GaSbO$_{4}$ in P2/c, #13, Sb-site vacancy, in the growth limit that most favours this defect by ML-r²SCAN with HSE06 band edges (remark: further charges may be stable) → formation energy E$_{f}$ of the defect with charge 0 for a Fermi level at the top of the valence band 8.80 eV
AlCd$_{2}$AgTe$_{4}$ in I-42m, #121, Zn substituting for Te, in the growth limit that most favours this defect by ML-r²SCAN+rVV10 with HSE06 band edges (remark: further charges may be stable) → formation energy E$_{f}$ of the defect with charge 0 for a Fermi level at the top of the valence band 2.76 eV
WO(P2O7) in C2/m, Cl on O's site, in the growth that favours it most by ML-r²SCAN+rVV10 with HSE06 band edges (remark: further charges may be stable) → formation energy E$_{f}$ of the defect with charge 0 for a Fermi level at the top of the valence band 0.97 eV
TcTiO$_{4}$ in I4$_{1}$md, #109, vanadium substituting for Tc, in the growth limit that most favours this defect by ML-r²SCAN with HSE06 band edges (remark: further charges may be stable) → formation energy E$_{f}$ of the defect with charge 0 for a Fermi level at the top of the valence band 0.54 eV
Ba3In2P4 in C2/c, interstitial H, in the growth that favours it most by ML-r²SCAN+rVV10 with HSE06 band edges (remark: further charges may be stable) → formation energy E$_{f}$ of the defect with charge 0 for a Fermi level at the top of the valence band 1.53 eV
CaSnF6 in Fm-3m, Ni on Sn's site, in the growth that favours it most by ML-r²SCAN with HSE06 band edges (remark: further charges may be stable) → formation energy E$_{f}$ of the defect with charge 0 for a Fermi level at the top of the valence band 1.60 eV
Ca$_{2}$BiYO$_{2}$Se$_{2}$ in P4mm, #99, N substituting for O, in the growth limit that most favours this defect by ML-r²SCAN with HSE06 band edges (remark: further charges may be stable) → formation energy E$_{f}$ of the defect with charge 0 for a Fermi level at the top of the valence band 1.92 eV
BeS in F-43m, #216, P substituting for S, in the growth limit that most favours this defect by ML-r²SCAN with HSE06 band edges (remark: further charges may be stable) → formation energy E$_{f}$ of the defect with charge 0 for a Fermi level at the top of the valence band 1.37 eV
In$_{2}$CaO$_{4}$ in Fd-3m, #227, vanadium substituting for In, in the growth limit that most favours this defect by ML-r²SCAN with HSE06 band edges (remark: further charges may be stable) → formation energy E$_{f}$ of the defect with charge 0 for a Fermi level at the top of the valence band 0.90 eV
BeCdTe$_{2}$ in I-42d, #122, Dy substituting for Cd, in the growth limit that most favours this defect by ML-r²SCAN+rVV10 with HSE06 band edges (remark: further charges may be stable) → formation energy E$_{f}$ of the defect with charge 0 for a Fermi level at the top of the valence band 2.43 eV
InTe in R-3m, #166, I substituting for Te, in the growth limit that most favours this defect by ML-r²SCAN+rVV10 with HSE06 band edges (remark: further charges may be stable) → formation energy E$_{f}$ of the defect with charge 0 for a Fermi level at the top of the valence band 1.21 eV
GaSe in R3m, #160, interstitial H atom, in the growth limit that most favours this defect by ML-r²SCAN+rVV10 with HSE06 band edges (remark: further charges may be stable) → formation energy E$_{f}$ of the defect with charge 0 for a Fermi level at the top of the valence band 2.23 eV
Li2InGaS4 in I-4, In on Li's site, in the growth that favours it most by ML-r²SCAN with HSE06 band edges (remark: further charges may be stable) → formation energy E$_{f}$ of the defect with charge 0 for a Fermi level at the top of the valence band 1.88 eV
Zr$_{2}$HfBa$_{3}$N$_{6}$ in C2/m, #12, interstitial H atom, in the growth limit that most favours this defect by ML-r²SCAN with HSE06 band edges (remark: further charges may be stable) → formation energy E$_{f}$ of the defect with charge 0 for a Fermi level at the top of the valence band 0.77 eV
ZnHoCsTe$_{3}$ in Cmcm, #63, Zr substituting for Ho, in the growth limit that most favours this defect by ML-r²SCAN+rVV10 with HSE06 band edges (remark: further charges may be stable) → formation energy E$_{f}$ of the defect with charge 0 for a Fermi level at the top of the valence band 0.45 eV
MgCa$_{2}$As$_{2}$ in Cmc2$_{1}$, #36, Li substituting for Ca, in the growth limit that most favours this defect by ML-r²SCAN+rVV10 with HSE06 band edges (remark: further charges may be stable) → formation energy E$_{f}$ of the defect with charge 0 for a Fermi level at the top of the valence band 1.55 eV
BaV2TeO8 in P21/c, interstitial H, in the growth that favours it most by ML-r²SCAN with HSE06 band edges (remark: further charges may be stable) → formation energy E$_{f}$ of the defect with charge 0 for a Fermi level at the top of the valence band 0.75 eV
PtAs$_{2}$ in Pa-3, #205, Sb substituting for As, in the growth limit that most favours this defect by ML-r²SCAN with HSE06 band edges (remark: further charges may be stable) → formation energy E$_{f}$ of the defect with charge 0 for a Fermi level at the top of the valence band 0.35 eV
CdRbAgGeSe$_{4}$ in I-4, #82, Se-site vacancy, in the growth limit that most favours this defect by ML-r²SCAN+rVV10 with HSE06 band edges (remark: further charges may be stable) → formation energy E$_{f}$ of the defect with charge 0 for a Fermi level at the top of the valence band 1.42 eV
BaSnO$_{6}$Se in P2$_{1}$/c, #14, native O interstitial, in the growth limit that most favours this defect by ML-r²SCAN with HSE06 band edges (remark: further charges may be stable) → formation energy E$_{f}$ of the defect with charge 0 for a Fermi level at the top of the valence band 2.47 eV
ordered Sn$_{0.25}$Ge$_{0.75}$Se in Pmn2$_{1}$, #31, C substituting for Ge, in the growth limit that most favours this defect by ML-r²SCAN with HSE06 band edges (remark: further charges may be stable) → formation energy E$_{f}$ of the defect with charge 0 for a Fermi level at the top of the valence band 2.12 eV
Nb$_{3}$OBr$_{7}$ in P3m1, #156, Se substituting for Br, in the growth limit that most favours this defect by ML-r²SCAN+rVV10 with HSE06 band edges (remark: further charges may be stable) → formation energy E$_{f}$ of the defect with charge 0 for a Fermi level at the top of the valence band 0.61 eV
CdHoTlSe$_{3}$ in Cmcm, #63, Cd antisite on the Tl site, in the growth limit that most favours this defect by ML-r²SCAN+rVV10 with HSE06 band edges (remark: further charges may be stable) → formation energy E$_{f}$ of the defect with charge 0 for a Fermi level at the top of the valence band 1.17 eV
ScGeSe in R-3m, #166, Se-site vacancy, in the growth limit that most favours this defect by ML-r²SCAN+rVV10 with HSE06 band edges (remark: further charges may be stable) → formation energy E$_{f}$ of the defect with charge 0 for a Fermi level at the top of the valence band 2.14 eV
InZnPSe in R3m, #160, interstitial H atom, in the growth limit that most favours this defect by ML-r²SCAN+rVV10 with HSE06 band edges (remark: further charges may be stable) → formation energy E$_{f}$ of the defect with charge 0 for a Fermi level at the top of the valence band 2.29 eV
ZrS$_{2}$ in P-3m1, #164, interstitial H atom, in the growth limit that most favours this defect by ML-r²SCAN+rVV10 with HSE06 band edges (remark: further charges may be stable) → formation energy E$_{f}$ of the defect with charge 0 for a Fermi level at the top of the valence band 1.61 eV
CdInAsS in R3m, Pd on In's site, in the growth that favours it most by ML-r²SCAN+rVV10 with HSE06 band edges (remark: further charges may be stable) → formation energy E$_{f}$ of the defect with charge 0 for a Fermi level at the top of the valence band 2.51 eV
ordered CdGe$_{0.5}$Si$_{0.5}$As$_{2}$ in I-4, #82, P substituting for Ge, in the growth limit that most favours this defect by ML-r²SCAN+rVV10 with HSE06 band edges (remark: further charges may be stable) → formation energy E$_{f}$ of the defect with charge 0 for a Fermi level at the top of the valence band 1.25 eV
AlLuCu$_{2}$S$_{4}$ in I-42m, #121, Cu antisite on the Lu site, in the growth limit that most favours this defect by ML-r²SCAN with HSE06 band edges (remark: further charges may be stable) → formation energy E$_{f}$ of the defect with charge 0 for a Fermi level at the top of the valence band 1.05 eV
Ca$_{2}$ZnSe$_{3}$ in P-3m1, #164, F substituting for Se, in the growth limit that most favours this defect by ML-r²SCAN+rVV10 with HSE06 band edges (remark: further charges may be stable) → formation energy E$_{f}$ of the defect with charge 0 for a Fermi level at the top of the valence band 1.99 eV
NaMg2GaTe4 in I-42m, Zn on Mg's site, in the growth that favours it most by ML-r²SCAN+rVV10 with HSE06 band edges (remark: further charges may be stable) → formation energy E$_{f}$ of the defect with charge 0 for a Fermi level at the top of the valence band 0.02 eV
V$_{8}$Gd$_{2}$CaO$_{14}$ in Cc, #9, Cl substituting for O, in the growth limit that most favours this defect by ML-r²SCAN with HSE06 band edges (remark: further charges may be stable) → formation energy E$_{f}$ of the defect with charge 0 for a Fermi level at the top of the valence band 2.43 eV